orthorhombic yttrium palladium oxide Y4PdO3 (#25)
functional: ML-DFT (r2SCAN)
spectral reflectance R(λ) at 450 nm: 30.8 %

orthorhombic manganese germanide Mn5Ge (#65)
functional: ML-DFT (r2SCAN)
absorption cross section per unit volume of a small sphere in water from 400 to 700 nm: 14.4 μm²/μm³

monoclinic gallium(III) telluride (#9), for T = 300 K
functional: ML-DFT (r2SCAN)
percent 4-phonon contribution to τ⁻¹ of heat-carrying phonons: 10.6

cubic mercury palladium oxide Hg2Pd2O7 (#227)
functional: ML-DFT (r2SCAN)
theoretical density: 9.3 g/cm3

tetragonal SnO2(100) covered by cubic HfO2(111)
functional: ML-r2SCAN+rVV10 with HSE06 band edges
CBO (film − the substrate): 3.19 eV

BaTiN2 (P4/nmm), at 300 K
functional: ML-DFT (r2SCAN)
phonon thermal conductivity κ_ph in grains of size 100 nm: 6.1 W/(m·K)

tetragonal BaOF (#84)
functional: ML-r2SCAN shifted to the HSE06 gap
real refractive index (589 nm): 1.66

monoclinic La8Mg6In3Si3Ag3 (#6)
functional: ML-DFT (r2SCAN)
density of states at the Fermi level: 0.449 per eV per atom

Ca2MgScSe4 (P2/m)
functional: ML-DFT (r2SCAN)
absorption cross section per unit volume of a small sphere in water from 700 to 1350 nm: 14.1 μm²/μm³

monoclinic AsSeBr (#14)
functional: ML-r2SCAN+rVV10
electron effective mass m_n* (density of states): 1.12 m₀

InGa3O6 (P21/c)
functional: ML-DD-r2SCANH with spin-orbit coupling
energy by which the lowest direct gap exceeds the band gap with the DD-r2SCANH functional: 0.018 eV

Mg3Zr3AuSn2 (P-62m)
functional: ML-DFT (r2SCAN)
electrical resistivity times electron MFP: 34.3 ×10⁻¹⁶ Ω m²

monoclinic Ni5Al6 intermetallic (#13)
functional: ML-DFT (r2SCAN)
C13: 88 GPa

amorphous Si75Al18B7 oxynitride with 22% N
functional: ML-r2SCAN+rVV10
remark: a learned potential made the glass
average cation CN: 3.93

hexagonal CaNi2Al intermetallic (#194)
functional: ML-DFT (r2SCAN)
interband part of Im ε(ω) at a photon energy of 5 eV: 3.60

ScCa2Cu9 (P4/mmm)
functional: ML-DFT (r2SCAN)
lowest principal unscreened plasma frequency: 4.43 eV

Ta6Mn9Ga10Cu21 (I4/mmm)
functional: ML-DFT (r2SCAN)
electrical resistivity times electron MFP: 24.5 ×10⁻¹⁶ Ω m²

Mg7Pd2Ga (P3m1)
functional: ML-DFT (r2SCAN)
C33: 90 GPa

cubic V7Mo5Al4 intermetallic (#215)
functional: ML-DFT (r2SCAN)
atomic volume: 14.4 Å^3/atom

Ca6Fe8S15 (Cmce), (110) surface, from the bulk band edges
functional: ML-DFT (r2SCAN)
electron affinity (EA): 4.02 eV

tetragonal iron hafnium telluride Fe9Hf8Te4 (#83)
functional: ML-DFT (r2SCAN)
magnitude of the spin polarisation P at the Fermi energy: 1.9 %

tetragonal Y4Ge3Rh6S21 (#123), for T = 300 K
functional: ML-DFT (r2SCAN)
phonon frequency below which 50% of the heat is carried: 42.6 cm⁻¹

rhombohedral Mg4Pd3 intermetallic (#166)
functional: ML-DFT (r2SCAN)
interband part of Im ε(ω) at a photon energy of 1.25 eV: 19.3

rhombohedral hafnium gallium platinum nitride Hf6Ga2PtN (#146)
functional: ML-DFT (r2SCAN)
interband part of Im ε(ω) at a photon energy of 3 eV: 13.9

monoclinic NaTaO2F2 (#14), for T = 300 K
functional: ML-DFT (r2SCAN)
volumetric heat capacity at constant volume: 2.56 MJ/(m³ K)

monoclinic CsGdSr2(BF4)8 (#12)
functional: ML-r2SCAN+rVV10
maximum local magnetic moment: 6.8 μ_B

BaMg7Zr4Au4 (Cm)
functional: ML-DFT (r2SCAN)
theoretical density: 6.89 g/cm3

orthorhombic KNaCaHgBiP (#26)
functional: ML-r2SCAN+rVV10
C13: 18 GPa

orthorhombic francium arsenide FrAs (#19)
functional: ML-r2SCAN+rVV10 and r2SCAN
max. shear d coefficient: 16.1 pC/N

orthorhombic La2GaCu3As3Ir5 (#62)
functional: ML-DFT (r2SCAN)
modulus of hydrostatic compression: 168 GPa

La3YSi6Ni8Au2 (Pbam)
functional: ML-DFT (r2SCAN)
interband part of Im ε(ω) at a photon energy of 0.5 eV: 70

orthorhombic Rh2Pd3Pt intermetallic (#25)
functional: ML-DFT (r2SCAN)
C66: 88.0 GPa